an ML model of a learned potential predicts that amorphous Al50Si38La12 oxynitride with 39% N has a mass density of 3.5 g/cm^3.
ML-HSE06 gives SrYSbO₆ (P-31c, no. 163) an estimated bandgap energy of 3.8 eV.
ML-r2SCAN+rVV10 predicts that RaCeO₃ (Imma, no. 74) has an incompressibility of 124 GPa.
ML-r²SCAN gives Ho₂Cu₂Sn (Cmmm, no. 65) an incompressibility of 82 GPa.
ML-HSE06 gives BaAgSb(112) (I4₁md, no. 109) (from the bulk band edges) an ionization potential of 3.6 eV.
ML-r²SCAN gives a-SiO₂/a-HfO₂ (oxide layer: 50% La + 50% W) (remark: a learned potential made the glass; this method failed a lab check; the HfO2 is largely crystalline) a ΔV_th of -0.42 V.
ML-r2SCAN+rVV10 gives PdPt2S3 (Pmmm) (remark: without LO-TO splitting) a top zone-centre optical mode of 458 1/cm.
ML-r2SCAN+rVV10 with HSE06 band edges predicts that a Sn (100) contact to single-layer GaSe (remark: this method failed a lab check) has a barrier height Φ_Bn of 0.9 eV.
ML-r2SCAN+rVV10 with HSE06 band edges predicts that Re(0001) on SrF2(111) (fluorite structure) has a barrier height Φ_Bn of 3.4 eV.
ML-HSE06 gives K₂Na₂VMo₃Se₁₂ (Fmmm, no. 69) an estimated bandgap energy of 0.9 eV.
ML-r²SCAN gives Ra7Ba25O32 (P-6m2) a static relative permittivity of 31.
ML-r²SCAN predicts that Al₃S₄ (Fd-3m, no. 227) has a plasma frequency ω_p of 3.6 eV.
ML-HSE06 + SOC predicts that the interface of InₓGa₁₋ₓAs (x = 0.4375) with GaAs₁₋ₓPₓ (x = 0.8125), strained to InP (001) (remark: this method failed a lab check) has a VBO (In₀.₄₃₇₅Ga₀.₅₆₂₅As − GaAs₀.₁₈₇₅P₀.₈₁₂₅) of 0.0 eV.
ML-r²SCAN gives BaMgSmPt₂ (I-4m2, no. 119) (remark: 4f levels left out) an estimated bandgap energy of 0.0 eV.
ML-r2SCAN+rVV10 gives BL Ta₂MoS₆ (remark: this method failed a lab check) a work of adhesion (W_ad) of 0.37 J m⁻².
ML-r²SCAN predicts that a dilute Pd impurity in Au (Fm-3m, no. 225) has an enthalpy of solution from the pure element of -0.3 eV.
ML-r²SCAN gives the Cd impurity in Cu at T = 650 K a GB segregation free energy of -0.5 eV.
ML-HSE06 gives Ag₂HPO₄ (P3₁12, no. 151) an estimated bandgap energy of 2.9 eV.
ML-r2SCAN+rVV10 with HSE06 band edges predicts that monolayer PtTe2 on As(0001) (remark: this method failed a lab check) has a barrier height Φ_Bn of 0.4 eV.
ML-r2SCAN+rVV10 predicts that non-crystalline zinc aluminum tin lutetium oxide (Al/(Zn+Al+Sn+Lu) = 0.3, Sn/(Zn+Al+Sn+Lu) = 0.27, Lu/(Zn+Al+Sn+Lu) = 0.07) (remark: a learned potential made the glass) has a modulus of elasticity of 122 GPa.
ML-r²SCAN gives CsAsS₂ (C2/m, no. 12) a shear elastic modulus of 6 GPa.
ML-HSE06 predicts that Y₂Co₃GaO₈(001) (P-1, no. 2) (from the bulk band edges) has an ionization potential of 5.6 eV.
ML-r2SCAN on a learned potential's paths gives V_La migration in LaHf₆Si₉Tc₂Rh (P4₁, no. 76) (path: the easiest) a migration barrier of 2.8 eV.
ML-r²SCAN gives ZrTi₂Pt₄Sb₄ (I-42m, no. 121) a m_e* of 1.0 m₀.
ML-HSE06 gives KAu₂BiB₂S₆ (P6₃/m, no. 176) an electronic contribution to the dielectric constant of 5.7.
ML-r2SCAN+rVV10 with HSE06 band edges predicts that a HfTe₂ contact to single-layer BiOI (remark: this method failed a lab check) has a barrier height Φ_Bn of 0.0 eV.
an ML model of a dielectric-dependent hybrid + SOC gives LaSc0.25In0.75O3/SrHf0.75Sn0.25O3 on KTaO3(001) (remark: this method failed a lab check) a VBO (LaSc₀.₂₅In₀.₇₅O₃ − SrHf₀.₇₅Sn₀.₂₅O₃) of 0.8 eV.
ML-HSE06 gives Si₂H₄C₂Br₃Cl₃ (C2/m, no. 12) an estimated bandgap energy of 5.7 eV.
ML-r2SCAN+rVV10 gives (C₆H₁₂Li₁₀)Cl₂ (Pbcm, no. 57) a m_e* of 1.0 m₀.
ML-r²SCAN gives Hf₂Pt₃ (I4/mmm, no. 139) a resistivity ρ at 300 K of 14 μΩ·cm.
an ML model of a dielectric-dependent hybrid + SOC predicts that the interface of BaHfₓSn₁₋ₓO₃ (x = 0.25) with LaₓBi₁₋ₓYO₃ (x = 0.5), strained to PrScO₃ (001) (remark: this method failed a lab check) has a CBO (La₀.₅Bi₀.₅YO₃ − BaHf₀.₂₅Sn₀.₇₅O₃) of 1.0 eV.
ML-r²SCAN predicts that HfN (Fm-3m, no. 225) has a resistivity ρ at 300 K of 14 μΩ·cm.